ML-HSE gives the (100) surface of CsCaBr3 (Pnma) (from the bulk band edges) a valence band maximum below the vacuum level of 7.90 eV.

ML-r²SCAN+U predicts that the (110) surface of PoSc4O7 (Cmcm) (from the bulk band edges) has a valence band maximum below the vacuum level of 4.46 eV.

ML-r²SCAN predicts that the (001) facet of YbBi2O4Cl (No. 123) (from the bulk band edges) has a valence band maximum below the vacuum level of 6.83 eV.

ML-r²SCAN gives the (10-1) facet of InOsO4 (No. 14) (from the bulk band edges) a valence band maximum below the vacuum level of 6.28 eV.

ML-r²SCAN gives the (110) surface of MgGd2PdO5 (P4/mbm) (from the bulk band edges) a valence band maximum below the vacuum level of 4.02 eV.

ML-HSE predicts that the (011) facet of ReCl4 (No. 13) (from the bulk band edges) has a valence band maximum below the vacuum level of 7.42 eV.

ML-HSE predicts that the (102) surface of Sr12Ca8Nb10O45 (Pnc2) (from the bulk band edges) has a valence band maximum below the vacuum level of 6.16 eV.

ML-r²SCAN gives the (001) facet of Sr3Al2N4 (No. 15) (from the bulk band edges) a valence band maximum below the vacuum level of 2.75 eV.

ML-r²SCAN predicts that the (10-14) facet of Sr4SnSe2S3 (No. 166) (from the bulk band edges) has a valence band maximum below the vacuum level of 4.00 eV.

ML-r²SCAN+U gives the (110) facet of GeVO4 (No. 12) (from the bulk band edges) a valence band maximum below the vacuum level of 6.62 eV.

ML-HSE predicts that the (10-10) facet of O (No. 152) (from the bulk band edges) has a valence band maximum below the vacuum level of 7.84 eV.

ML-r²SCAN+U gives the (110) facet of Y2PbFeO6 (No. 14) (from the bulk band edges) a valence band maximum below the vacuum level of 4.79 eV.

ML-HSE gives the (110) facet of ScVO2(SeO3)2 (No. 39) (from the bulk band edges) a valence band maximum below the vacuum level of 8.27 eV.

ML-HSE gives the (31-1) facet of VZn2Cu4SiTe8 (No. 9) (from the bulk band edges) a valence band maximum below the vacuum level of 5.31 eV.

ML-HSE gives the (210) facet of NaLi2AsO4 (No. 31) (from the bulk band edges) a valence band maximum below the vacuum level of 7.61 eV.

ML-r²SCAN predicts that the (11-20) surface of La2HfO4 (R3m) (from the bulk band edges) has a valence band maximum below the vacuum level of 2.66 eV.

ML-r²SCAN predicts that the (11-1) facet of Nb2Ir2GeSi (No. 6) (from the bulk band edges) has a valence band maximum below the vacuum level of 4.67 eV.

ML-HSE gives the (001) facet of Cu2CdSiTe4 (No. 121) (from the bulk band edges) a valence band maximum below the vacuum level of 4.94 eV.

ML-HSE predicts that the (10-11) facet of LiCu2NbS4 (No. 144) (from the bulk band edges) has a valence band maximum below the vacuum level of 5.95 eV.

ML-HSE gives the (001) facet of InMoO4 (No. 14) (from the bulk band edges) a valence band maximum below the vacuum level of 6.47 eV.

ML-r²SCAN gives the (010) facet of La2HfO5 (No. 14) (from the bulk band edges) a valence band maximum below the vacuum level of 5.93 eV.

ML-r²SCAN+U gives the (2-10) facet of CuZnW2O8 (No. 2) (from the bulk band edges) a valence band maximum below the vacuum level of 7.59 eV.

ML-r²SCAN gives the (013) facet of Cs2ZnSi4 (No. 70) (from the bulk band edges) a valence band maximum below the vacuum level of 3.25 eV.

ML-HSE predicts that the (011) surface of Mn2P2S6 (P21/c) (from the bulk band edges) has a valence band maximum below the vacuum level of 6.59 eV.

ML-r²SCAN gives the (010) surface of AgPO3 (Cm) (from the bulk band edges) a valence band maximum below the vacuum level of 7.11 eV.

ML-HSE gives the (1-10) facet of LuGaN2 (No. 2) (from the bulk band edges) a valence band maximum below the vacuum level of 4.72 eV.

ML-r²SCAN+rVV10 predicts that the (110) surface of SrGaAlTe4 (I222) (from the bulk band edges) has a valence band maximum below the vacuum level of 4.64 eV.

ML-HSE gives the (20-1) facet of KErP2S7 (No. 14) (from the bulk band edges) (remark: 4f levels left out) a valence band maximum below the vacuum level of 6.47 eV.

ML-HSE predicts that the (101) facet of Ba23Sr8PdO32 (No. 123) (from the bulk band edges) has a valence band maximum below the vacuum level of 3.47 eV.

ML-HSE gives the (1-10) facet of Se2O3F2 (No. 2) (from the bulk band edges) a valence band maximum below the vacuum level of 8.25 eV.

ML-HSE predicts that the (001) surface of Sn2SeS (P21/m) (from the bulk band edges) has a valence band maximum below the vacuum level of 4.69 eV.

ML-r²SCAN gives the (10-11) facet of Ca6GaSb2N7 (No. 193) (from the bulk band edges) a valence band maximum below the vacuum level of 3.40 eV.